ML-r²SCAN gives Y3Pt5 in P-62m a shear modulus of 40 GPa.
ML-r²SCAN gives Be4ZnTe in Pnma an estimated band gap of 0.0 eV.
ML-GW (G₀W₀@r2SCAN) gives Ba2PrSbO6 in C2 (remark: 4f levels left out) an estimated band gap of 6.1 eV.
ML-DD-RSH-CAM gives Ti on Mg's site in MgTiN2 in R-3m (remark: further charges may be stable) a transition level above valence band (+1/0) of 1.4 eV.
ML-r2SCAN+rVV10 with HSE06 band edges gives Mg on In's site in Mg7ZrIn7P7Se9 in R3m (remark: further charges may be stable) a transition level above valence band (0/-1) of 0.3 eV.
ML-r²SCAN gives Th2SnFe2 in C2/c an estimated band gap of 0.0 eV.
ML-r2SCAN+rVV10 gives SnNbO3 in Ima2 a shear modulus of 41 GPa.
ML-r2SCAN+rVV10 predicts that the ZrSiTe–ML WSe2 interface has a unrelaxed work of separation of 0.3 J/m².